{"formula": "tetragonal Al5Mg4La", "sg": "P4/mmm", "xc": "ML-r²SCAN", "LSPR quality factor −ε′/ε″ (λ = 633 nm)": 0.78}